At the ML-r²SCAN with spin–orbit coupling level, RbK2NpS4 [P2/m] shows a valence-band spin splitting of 0.00 meV.

According to ML-r²SCAN+rVV10, SnAlCuSe4 [P321] has a lateral contraction ratio ν of 0.274.